1. monoclinic Y7LaO12 [No. 15], neutral oxygen-site vacancy, in the oxygen-rich limit: ML-DFT-r2SCAN defect formation energy without geometry optimisation 7 eV
2. hexagonal Sc2Zn5GaB2 [No. 173], neutral boron-site vacancy, in the boron-rich limit: ML-DFT-r2SCAN defect formation energy without geometry optimisation 1.8 eV
3. BaNi2Ge2 [I4/mmm], neutral Ba vacancy, Ba-rich: ML-DFT-r2SCAN defect formation energy without geometry optimisation 3.6 eV
4. SrZnPF [P4/nmm], neutral F vacancy, F-rich: ML-DFT-r2SCAN defect formation energy without geometry optimisation 7 eV
5. V2Co3Zn [P4/mmm], neutral Co vacancy, Co-rich: ML-DFT-r2SCAN defect formation energy without geometry optimisation 1.4 eV
6. cubic ordered CdSe0.75S0.25 [No. 215], neutral selenium-site vacancy, in the selenium-rich limit: ML-DFT-r2SCAN defect formation energy without geometry optimisation 3.7 eV
7. Ba2CrO4 [P-1], neutral Ba vacancy, Ba-rich: ML-DFT-r2SCAN defect formation energy without geometry optimisation 7 eV
8. CaGaCo3 [I4mm], neutral Ga vacancy, Ga-rich: ML-DFT-r2SCAN defect formation energy without geometry optimisation 2.2 eV
9. orthorhombic LaPtSn [No. 62], neutral tin-site vacancy, in the tin-rich limit: ML-DFT-r2SCAN defect formation energy without geometry optimisation 2.7 eV
10. hexagonal SrTiSi3O9 [No. 188], neutral strontium-site vacancy, in the strontium-rich limit: ML-DFT-r2SCAN defect formation energy without geometry optimisation 12 eV
11. Cr2N3 [I-43d], neutral N vacancy, N-rich: ML-DFT-r2SCAN defect formation energy without geometry optimisation 1.4 eV
12. rhombohedral PdMg [No. 166], neutral magnesium-site vacancy, in the magnesium-rich limit: ML-DFT-r2SCAN defect formation energy without geometry optimisation 2.3 eV